Surrogate-model predictions (not first-principles results).

ML-r²SCAN+rVV10 with HSE06 band edges predicts that Sb<sub>2</sub>Se<sub>3</sub>(100) on top of MgF<sub>2</sub>(110) has a conduction offset (film less substrate) of -2.9 eV.

ML-r²SCAN+rVV10 with HSE06 band edges gives I-42m Cu2HgGeS4(001) on Fd-3m Ge(110), fit 2 a conduction offset (film less substrate) of -0.3 eV.

ML-r²SCAN+rVV10 with HSE06 band edges gives cubic HfO<sub>2</sub>(111) on top of PbBi<sub>2</sub>S<sub>4</sub>(001) a conduction offset (film less substrate) of 2.5 eV.

ML-r²SCAN+rVV10 with HSE06 band edges predicts that R3m InGaZnO4(11-20) on Pnma TcP3(100) has a conduction offset (film less substrate) of -0.2 eV.

ML-r²SCAN+rVV10 with HSE06 band edges gives TiNb<sub>3</sub>O<sub>6</sub>(11-20) on top of t-ZrO<sub>2</sub>(001) a conduction offset (film less substrate) of -1.0 eV.

ML-r²SCAN+rVV10 with HSE06 band edges predicts that P3121 Te(10-10) on Imma Zn2SnO4(011) [spinel (111)] has a conduction offset (film less substrate) of -0.3 eV.

ML-r²SCAN+rVV10 with HSE06 band edges gives NaErS<sub>2</sub>(10-14) on top of Y<sub>2</sub>MoO<sub>6</sub>(100) (remark: 4f levels left out) a conduction offset (film less substrate) of 1.1 eV.

ML-r²SCAN+rVV10 with HSE06 band edges gives MgPSe<sub>3</sub>(0001) on top of GaP(110) a conduction offset (film less substrate) of -0.2 eV.

ML-r²SCAN+rVV10 with HSE06 band edges gives GaP(110) on top of LaInO<sub>3</sub>(001) a conduction offset (film less substrate) of 0.2 eV.

ML-r²SCAN+rVV10 with HSE06 band edges gives SnS<sub>2</sub>(0001) on top of SbI<sub>3</sub>(10-11) a conduction offset (film less substrate) of -0.9 eV.

ML-r²SCAN+rVV10 with HSE06 band edges predicts that tetragonal GeO<sub>2</sub>(110) on top of GaAs(110) has a conduction offset (film less substrate) of -0.5 eV.

ML-r²SCAN+rVV10 with HSE06 band edges predicts that BP(111)B on top of Cu<sub>2</sub>CdGeSe<sub>4</sub>(001) has a conduction offset (film less substrate) of 1.4 eV.

ML-r²SCAN+rVV10 with HSE06 band edges predicts that P3121 BaZnO2(10-10) on Fm-3m MgO(100) has a conduction offset (film less substrate) of -2.3 eV.

ML-r²SCAN+rVV10 with HSE06 band edges predicts that PbF<sub>2</sub>(110) on top of rhombohedral LaAlO<sub>3</sub>(10-14) has a conduction offset (film less substrate) of -0.7 eV.

ML-r²SCAN+rVV10 with HSE06 band edges predicts that AlInAs<sub>2</sub>(112) [zincblende (110)] on top of HoN(100), fit 2 (remark: 4f levels left out) has a conduction offset (film less substrate) of 0.8 eV.

ML-r²SCAN+rVV10 with HSE06 band edges gives Al<sub>5</sub>C<sub>3</sub>N(0001) on top of SnTe(110) a conduction offset (film less substrate) of 1.2 eV.

ML-r²SCAN+rVV10 with HSE06 band edges predicts that LiH(100) on top of CdTe(110) has a conduction offset (film less substrate) of 2.0 eV.

ML-r²SCAN+rVV10 with HSE06 band edges predicts that BaO(100) on top of trigonal SiO<sub>2</sub>(01-11) has a conduction offset (film less substrate) of -1.5 eV.

ML-r²SCAN+rVV10 with HSE06 band edges gives I4/mmm CsAuCl3(112) on Pnma CsPbBr3(010) a conduction offset (film less substrate) of -1.6 eV.

ML-r²SCAN+rVV10 with HSE06 band edges gives KF(100) on top of rhombohedral MoS<sub>2</sub>(0001) a conduction offset (film less substrate) of 4.8 eV.

ML-r²SCAN+rVV10 with HSE06 band edges predicts that CoF<sub>2</sub>(100) on top of TbNiSb(110), fit 3 (remark: 4f levels left out) has a conduction offset (film less substrate) of 1.7 eV.

ML-r²SCAN+rVV10 with HSE06 band edges gives P-6m2 GaSe(0001) on Fm-3m ZrO2(111) a conduction offset (film less substrate) of -0.9 eV.

ML-r²SCAN+rVV10 with HSE06 band edges gives AlInP<sub>2</sub>(100) [zincblende (110)] on top of BaSnO<sub>3</sub>(100) a conduction offset (film less substrate) of 1.8 eV.

ML-r²SCAN+rVV10 with HSE06 band edges gives Pm-3m BaZrO3(100) on I-4 Cu2ZnPtSe4(100) a conduction offset (film less substrate) of 2.5 eV.